Estimates, from a fitted model

Table. ML-estimated lattice constant c [Å].
TbCuMg4.4Sn0.6 (P4/mmm) | 6.71
Ta2S8I (I422) | 8.26
rhombohedral Y₁.₇Sc₀.₃Fe₁₇N₃.₁ (R3̄m, rhombohedral) | 9.34
Ce5Fe3C8 (P4/mbm) | 4.799
rhombohedral V₆Fe₂Sr₃H₆O₁₈ (R3̄, rhombohedral) | 13.27
tetragonal TaCl₃O (P4̄2₁m, tetragonal) | 6.14
hexagonal NiTb₆Sb₂ (P6̄2m, hexagonal) | 3.982
rhombohedral PtSnF₆ (R3̄, rhombohedral) | 14.38
hexagonal InH₃Te₃O₆ (P6₃, hexagonal) | 8.75
hexagonal Tl₆MnSe₄ (P6₃mc, hexagonal) | 8.35
KLi3Zr12Sn2O30 (P6/mcc) | 12.74
tetragonal BiMnC₃O₃ (I4₁/amd, tetragonal) | 10.02
tetragonal NbSe₄ (P4/mcc, tetragonal) | 7.45
hexagonal SnBaGe (P6₃/mmc, hexagonal) | 9.08
YbZnCoO4 (R-3m) | 14.47
rhombohedral Ba₇Ge₂O₄ (R3̄m, rhombohedral) | 20.30
MgMn2Ge2 (I4/mmm) | 9.20